Estimates for ideal, clean interfaces

P-6m2 ZrTe(10-10) on Pm-3m HfRu(110) was studied in surrogate r²SCAN+rVV10, where its work of separation equals 1.85 J/m².